Surrogate-model predictions for possibly hypothetical materials (not simulated directly)

compound  space group  method  remark  result
amorphous K52Al25Ta23 oxide  -  ML-r2SCAN+rVV10  a learned potential made the glass  density 4.1 g/cm³
ScP–6H-SiC(0001) interface  -  ML-r2SCAN meta-GGA  -  interface energy 2.0 J/m²
Mg6HfO8  R-3  ML-HSE06 hybrid DFT  -  estimated band gap 6.3 eV
SbAs2Ru6  P-3  ML-B3LYP  -  energy of formation -0.1 eV per atom
HfOs–diamond(110) interface  -  ML-r2SCAN meta-GGA  -  interface energy 3.8 J/m²
β-Al₁.₂₅In₀.₅Ga₀.₂₅O₃/β-AlInₓGa₁₋ₓO₃ (x = 0.25) grown on β-Ga₂O₃(001)  -  an ML model of a dielectric-dependent hybrid + spin-orbit coupling  this method failed a lab check  hole barrier from the first layer into the second 0.0 eV
Er₃Zn₂  P4₂/mnm  ML-r2SCAN meta-GGA  -  shear modulus 35 GPa
BaCaHgPtO₄  Pm  ML-HSE06 hybrid DFT  -  estimated band gap 2.6 eV